Predictions of a model fitted to DFT for possibly hypothetical materials

formula; theory; remark; per-atom formation energy [eV/atom]
In0.48Ti0.38S0.14 glass; ML-r2SCAN+rVV10; a learned potential made the glass; -0.3
non-crystalline Co0.51Fe0.35B0.14; ML-DFT-r2SCAN; a learned potential made the glass; 0.0
Si0.85Li0.15O1.78 glass; ML-r2SCAN+rVV10; a learned potential made the glass; -2.9
Ga0.68Ge0.32O1.66 glass; ML-r2SCAN+rVV10; a learned potential made the glass; -1.9
Se0.52Te0.34As0.14 glass; ML-r2SCAN+rVV10; a learned potential made the glass; 0.1
Si0.52Zn0.27Al0.12B0.09O1.62 glass; ML-r2SCAN+rVV10; a learned potential made the glass; -2.6
Nb0.52Zr0.26Al0.18Ba0.04O2.13 glass; ML-r2SCAN+rVV10; a learned potential made the glass; -3.1
Se0.82Bi0.18 glass; ML-r2SCAN+rVV10; a learned potential made the glass; 0.0
carbon-nitrogen-hydrogen glass (69 at.% C, 25 at.% N and 6 at.% H, 2.493 g/cc); ML-r2SCAN+rVV10; a learned potential made the glass; 0.1
Se0.65Ga0.25Ag0.1 glass; ML-r2SCAN+rVV10; a learned potential made the glass; -0.3
Ge0.61Ta0.39O2.2 glass; ML-r2SCAN+rVV10; a learned potential made the glass; -2.3
Ge0.54Te0.26As0.2 glass; ML-r2SCAN+rVV10; a learned potential made the glass; 0.1
Sr0.76B0.13Ge0.11O1.18 glass; ML-r2SCAN+rVV10; a learned potential made the glass; -2.9
Zr0.52Ta0.26Hf0.22O2.13 glass; ML-r2SCAN+rVV10; a learned potential made the glass; -3.5
amorphous Si94Ni6 oxynitride with 45% N; ML-r2SCAN+rVV10; a learned potential made the glass; -2.0
amorphous Si53Al26Ca21 oxynitride with 50% N; ML-r2SCAN+rVV10; a learned potential made the glass; -2.2